Estimated by a model fitted to DFT

Task: estimate the ML-predicted hybrid DFT (HSE06) result for In$_\text{Ce}$-F$_\text{i}$ in ceria (CeO$_2$) (remark: shallow levels aren't counted).
Answer: (2-/0) level's depth below the conduction band minimum 2.18 eV

Task: estimate the ML-predicted hybrid DFT (HSE06) result for Ge hopping between interstitial positions in zinc-blende GaSb (neutral charge state).
Answer: migration barrier 0.63 eV